| Crystal | Theory | Remark | Result |
|---|---|---|---|
| crystalline Sc3Zr on amorphous HfSiO4 | ML-DFT-r2SCAN | a learned potential made the glass; this method failed a lab check | effective work function 3.7 eV |
| β-Al₁.₅Ga₀.₅O₃/β-In₀.₅Ga₁.₅O₃, (2̄01) orientation, at the in-plane lattice constant of β-Al₀.₂₅In₀.₂₅Ga₁.₅O₃ | an ML model of a dielectric-dependent hybrid+SOC | this method failed a lab check | hole barrier from the first layer into the second -0.6 eV |